According to ML-r2SCAN, Li₂ZnMn₃O₈ (space group #212) has a bulk modulus B of 141 GPa.

According to ML-r2SCAN, Y₂Ti₂Mn₂Ga₅Si₂ (space group #115) has a bulk modulus B of 97 GPa.

At the ML-r2SCAN level, Zr₂GeO₆ (space group #136) shows a bulk modulus B of 226 GPa.

At the ML-r2SCAN+rVV10 level, CuAlSiSe₄ (space group #82) shows a bulk modulus B of 49.0 GPa.